Estimates from a network trained on simulations for materials that may not exist (not calculations).

When Li<sub>2</sub>Sc<sub>2</sub>MnSiSe<sub>7</sub> [P-1] is calculated with ML-r2SCAN, quasi-harmonic to first order, the mean linear thermal expansion coefficient at 300 K from r2SCAN is 17.3 ppm/°C. We ran ML-r2SCAN meta-GGA on Fe2MoO6 [P42/mnm] and found that its lattice contribution to the thermal conductivity at 300 K (directional average, single isotope per element, r2SCAN + BTE) is 5.1 W/mK. When MgIr2Zn6 [C2/m] is calculated with ML-r2SCAN meta-GGA, the intraband plasma frequency is 5.07 eV. When the (100) CaMgSi<sub>3</sub>O<sub>8</sub> surface [P-1] is calculated with ML-r2SCAN meta-GGA, the IP is 7.24 eV.